Provenance: each value below was estimated by a machine-learned model emulating the named method, and none was calculated or measured. Some random noise has been added.

At the ML-estimated r2SCAN+rVV10 level, the relaxed work of separation (cost per unit area of detaching the film, with the impurity on the more favourable face) for Co(0001) in contact with ZrSiO4(100) (zircon structure) across an interface containing C at 7.6 atoms per nm² (remark: this method failed a lab check: a work of adhesion's change between two substrates) is about 0.7 J/m².
Next is a pair of adjacent defects in In2O3 comprising one C atom in place of a host O atom and Se substituting for O (remark: all defects neutral), where ML-estimated HSE06 puts the pairwise binding energy at about 0.9 eV.
The ML-estimated HSE06 number for the complex binding energy (sum of the two neutral formation energies minus that of the neutral pair) of a single Zn interstitial in the first coordination shell of the H interstitial in bulk 2H-WS2 is 0.93 eV.
Evaluating the film-substrate work of separation (including relaxation, with the impurity remaining on the surface where it is more stable) for Pb(001) deposited over 5.2 atoms of F per square nanometre on TaSi2(11-21) (C40 structure) (remark: this method has passed no lab check, and failed one on pairs that react) with ML-estimated r2SCAN+rVV10 gives about 1.0 J/m2.
The neutral binding energy (referenced to the two isolated neutral defects, positive if pairing is favoured) for Bi substituting for O immediately neighbouring interstitial N in rutile TiO2, according to ML-estimated HSE06, is 2.0 eV.
